Estimates, from a fitted model

Columns: ML-estimated bulk modulus [gigapascals]; ML-estimated enthalpy of formation from the elements [eV/atom]; ML-estimated average volume per atom [Å³/atom]; ML-estimated temperature of fusion [K]
K0.2Rb0.8MnP = 30.1 -0.61 24.8 1230
HoMn4Al8 intermetallic = 105 -0.33 15.28 1538
NaSeF5 = 16.8 -2.12 15.00 467
YNbH3 (yttrium niobium hydride) = 109 -0.53 10.78 1443
YCo2Si8Mo2Ru6 = 214 -0.61 13.69 1851
Li2Ni2TeO6 = 120 -1.63 9.90 1578
Cr0.26Te0.74 (C2/m) = 38.6 -0.27 26.7 1041
MgCd3Se4 (magnesium cadmium selenide) = 52 -0.90 27.5 1428
K4Fe0.1Co0.9S4HO0.5 = 22.5 -1.10 24.9 868
Ti2O (titanium oxide) = 191 -1.96 12.22 2332
Eu0.94Mn0.06S (europium manganese sulfide) = 58 -2.38 26.3 2119
RbEu(MgP)4 = 41.1 -0.99 24.2 1591
Ni2NO3 = 109 -0.81 9.96 1303
Fe6RuO12 (iron ruthenium oxide) = 206 -1.61 10.29 1580
SrEu2S3 (strontium europium sulfide) = 56 -2.47 26.9 2079
Ba11Ge3Pd2O21 = 85 -2.53 16.87 1646